Surrogate-model predictions

When the interface of CaTiO3 with CaZrO3, coherently strained to (001)-oriented LaGaO3 is calculated with an ML model of a dielectric-dependent hybrid+SOC (remark: this method failed a lab check), the conduction-band edge of CaZrO3 above that of CaTiO3 is 1.90 eV.

When the interface of β-Ga1.75Al0.25O3 with β-Ga1.5In0.5O3, coherently strained to (010)-oriented β-Ga2O3 is calculated with an ML model of a dielectric-dependent hybrid+SOC (remark: this method failed a lab check), the conduction-band edge of β-In0.5Ga1.5O3 above that of β-Al0.25Ga1.75O3 is -0.75 eV.

When the interface of Sr0.5Ba0.5TiO3 with PbGe0.75Zr0.25O3, coherently strained to (001)-oriented Sr0.5Pb0.5HfO3 is calculated with an ML model of a dielectric-dependent hybrid+SOC (remark: this method failed a lab check), the conduction-band edge of PbZr0.25Ge0.75O3 above that of Ba0.5Sr0.5TiO3 is 0.28 eV.

We ran an ML model of a dielectric-dependent hybrid+SOC on the interface of PbTi0.75Zr0.25O3 with Na0.5K0.5SbO3, coherently strained to (001)-oriented SrTiO3 (remark: this method failed a lab check) and found that its conduction-band edge of K0.5Na0.5SbO3 above that of PbZr0.25Ti0.75O3 is -1.74 eV.

We ran an ML model of a dielectric-dependent hybrid+SOC on β-Ga2O3/β-Al1.25In0.5Ga0.25O3 on β-Al1.5Ga0.5O3(−201) (remark: this method failed a lab check) and found that its conduction-band edge of β-Al1.25In0.5Ga0.25O3 above that of β-Ga2O3 is 0.52 eV.

When the interface of BaGe0.25Hf0.75O3 with K0.5Ag0.5Ta0.5Nb0.5O3, coherently strained to (001)-oriented BaSnO3 is calculated with an ML model of a dielectric-dependent hybrid+SOC (remark: this method failed a lab check), the conduction-band edge of K0.5Ag0.5Ta0.5Nb0.5O3 above that of BaHf0.75Ge0.25O3 is -2.36 eV.

When Ba0.5Sr0.5TiO3/PbZr0.25Ge0.75O3 on BaTi0.75Ge0.25O3(001) is calculated with an ML model of a dielectric-dependent hybrid+SOC (remark: this method failed a lab check), the conduction-band edge of PbZr0.25Ge0.75O3 above that of Ba0.5Sr0.5TiO3 is 0.39 eV.

When the interface of BaTiO3 with K0.5Ag0.5Nb0.75Sb0.25O3, coherently strained to (001)-oriented SrSnO3 is calculated with an ML model of a dielectric-dependent hybrid+SOC (remark: this method failed a lab check), the conduction-band edge of K0.5Ag0.5Nb0.75Sb0.25O3 above that of BaTiO3 is -0.33 eV.

We ran an ML model of a dielectric-dependent hybrid+SOC on KTaO3/Ba0.5Sr0.5HfO3 on PrScO3(001) (remark: this method failed a lab check) and found that its conduction-band edge of Ba0.5Sr0.5HfO3 above that of KTaO3 is 2.01 eV.

We ran an ML model of a dielectric-dependent hybrid+SOC on β-Al0.5Ga1.5O3/β-Al0.5In0.5GaO3 on β-Al0.5Ga1.5O3(−201) (remark: this method failed a lab check) and found that its conduction-band edge of β-Al0.5In0.5GaO3 above that of β-Al0.5Ga1.5O3 is -0.32 eV.

When the interface of β-Ga0.75Al1.25O3 with β-Al1.25In0.25Ga0.5O3, coherently strained to (−201)-oriented β-Al0.75Ga1.25O3 is calculated with an ML model of a dielectric-dependent hybrid+SOC (remark: this method failed a lab check), the conduction-band edge of β-Al1.25In0.25Ga0.5O3 above that of β-Al1.25Ga0.75O3 is -0.31 eV.

When SrHf0.5Ti0.5O3/BaTiO3 on BaSn0.25Ti0.75O3(001) is calculated with an ML model of a dielectric-dependent hybrid+SOC (remark: this method failed a lab check), the conduction-band edge of BaTiO3 above that of SrHf0.5Ti0.5O3 is -1.01 eV.

We ran an ML model of a dielectric-dependent hybrid+SOC on the interface of CaSnO3 with LaLuO3, coherently strained to (001)-oriented SrZrO3 (remark: this method failed a lab check) and found that its conduction-band edge of LaLuO3 above that of CaSnO3 is 3.30 eV.

We ran an ML model of a dielectric-dependent hybrid+SOC on the interface of β-Ga1.5Al0.5O3 with β-In0.5Al0.5GaO3, coherently strained to (−201)-oriented β-Al0.25Ga1.75O3 (remark: this method failed a lab check) and found that its conduction-band edge of β-Al0.5In0.5GaO3 above that of β-Al0.5Ga1.5O3 is -0.29 eV.

When the interface of β-Ga1.75Al0.25O3 with β-Ga2O3, coherently strained to (001)-oriented β-AlIn0.5Ga0.5O3 is calculated with an ML model of a dielectric-dependent hybrid+SOC (remark: this method failed a lab check), the conduction-band edge of β-Ga2O3 above that of β-Al0.25Ga1.75O3 is -0.18 eV.

When the interface of Ba0.5Pb0.5Hf0.25Ti0.75O3 with KNbO3, coherently strained to (001)-oriented KTa0.75Nb0.25O3 is calculated with an ML model of a dielectric-dependent hybrid+SOC (remark: this method failed a lab check), the conduction-band edge of KNbO3 above that of Ba0.5Pb0.5Hf0.25Ti0.75O3 is -0.42 eV.

We ran an ML model of a dielectric-dependent hybrid+SOC on the interface of CaZrO3 with KTaO3, coherently strained to (001)-oriented NdGaO3 (remark: this method failed a lab check) and found that its conduction-band edge of KTaO3 above that of CaZrO3 is -2.26 eV.

We ran an ML model of a dielectric-dependent hybrid+SOC on La0.5Bi0.5Ga0.5Y0.5O3/YSc0.5Lu0.5O3 on K0.5Ag0.5TaO3(001) (remark: this method failed a lab check) and found that its conduction-band edge of YSc0.5Lu0.5O3 above that of La0.5Bi0.5Ga0.5Y0.5O3 is 2.31 eV.

We ran an ML model of a dielectric-dependent hybrid+SOC on the interface of CaSnO3 with Ag0.5Na0.5TaO3, coherently strained to (001)-oriented SrTiO3 (remark: this method failed a lab check) and found that its conduction-band edge of Na0.5Ag0.5TaO3 above that of CaSnO3 is -0.50 eV.

When the interface of β-Ga1.25Al0.75O3 with β-AlGa0.5In0.5O3, coherently strained to (010)-oriented β-Al0.5In0.5GaO3 is calculated with an ML model of a dielectric-dependent hybrid+SOC (remark: this method failed a lab check), the conduction-band edge of β-AlIn0.5Ga0.5O3 above that of β-Al0.75Ga1.25O3 is -0.56 eV.

We ran an ML model of a dielectric-dependent hybrid+SOC on SrSnO3/AgTa0.75Sb0.25O3 on SrTiO3(001) (remark: this method failed a lab check) and found that its conduction-band edge of AgTa0.75Sb0.25O3 above that of SrSnO3 is -0.21 eV.

When the interface of Bi0.5La0.5ScO3 with KNb0.25Ta0.75O3, coherently strained to (001)-oriented NdGaO3 is calculated with an ML model of a dielectric-dependent hybrid+SOC (remark: this method failed a lab check), the conduction-band edge of KTa0.75Nb0.25O3 above that of La0.5Bi0.5ScO3 is -1.38 eV.

When NaTa0.5Sb0.5O3/LaAlO3 on LSAT(001) is calculated with an ML model of a dielectric-dependent hybrid+SOC (remark: this method failed a lab check), the conduction-band edge of LaAlO3 above that of NaTa0.5Sb0.5O3 is 0.52 eV.

When the interface of β-Ga1.5Al0.5O3 with β-AlGa0.5In0.5O3, coherently strained to (−201)-oriented β-Al0.75Ga1.25O3 is calculated with an ML model of a dielectric-dependent hybrid+SOC (remark: this method failed a lab check), the conduction-band edge of β-AlIn0.5Ga0.5O3 above that of β-Al0.5Ga1.5O3 is -0.14 eV.

When the interface of β-Al0.25In0.5Ga1.25O3 with β-Ga0.5Al1.5O3, coherently strained to (010)-oriented β-Ga2O3 is calculated with an ML model of a dielectric-dependent hybrid+SOC (remark: this method failed a lab check), the conduction-band edge of β-Al1.5Ga0.5O3 above that of β-Al0.25In0.5Ga1.25O3 is 1.77 eV.

We ran an ML model of a dielectric-dependent hybrid+SOC on the interface of BaGe0.5Hf0.5O3 with BiInO3, coherently strained to (001)-oriented PbHf0.75Sn0.25O3 (remark: this method failed a lab check) and found that its conduction-band edge of BiInO3 above that of BaHf0.5Ge0.5O3 is -1.66 eV.

We ran an ML model of a dielectric-dependent hybrid+SOC on the interface of SrTi0.5Hf0.5O3 with Ag0.5Na0.5TaO3, coherently strained to (001)-oriented SrTiO3 (remark: this method failed a lab check) and found that its conduction-band edge of Na0.5Ag0.5TaO3 above that of SrHf0.5Ti0.5O3 is -0.63 eV.

We ran an ML model of a dielectric-dependent hybrid+SOC on PbGeO3/LaAl0.75Lu0.25O3 on KTa0.25Nb0.75O3(001) (remark: this method failed a lab check) and found that its conduction-band edge of LaAl0.75Lu0.25O3 above that of PbGeO3 is 3.95 eV.

We ran an ML model of a dielectric-dependent hybrid+SOC on Ba0.5Pb0.5SnO3/AgTaO3 on BiInO3(001) (remark: this method failed a lab check) and found that its conduction-band edge of AgTaO3 above that of Ba0.5Pb0.5SnO3 is 0.62 eV.

When the interface of AgNbO3 with KNb0.75Ta0.25O3, coherently strained to (001)-oriented SrTiO3 is calculated with an ML model of a dielectric-dependent hybrid+SOC (remark: this method failed a lab check), the conduction-band edge of KTa0.25Nb0.75O3 above that of AgNbO3 is 0.02 eV.

We ran an ML model of a dielectric-dependent hybrid+SOC on BiGaO3/PbTiO3 on SrTiO3(001) (remark: this method failed a lab check) and found that its conduction-band edge of PbTiO3 above that of BiGaO3 is -0.51 eV.

When the interface of β-In0.5Al0.5GaO3 with β-Ga1.5Al0.5O3, coherently strained to (001)-oriented β-AlIn0.25Ga0.75O3 is calculated with an ML model of a dielectric-dependent hybrid+SOC (remark: this method failed a lab check), the conduction-band edge of β-Al0.5Ga1.5O3 above that of β-Al0.5In0.5GaO3 is 0.45 eV.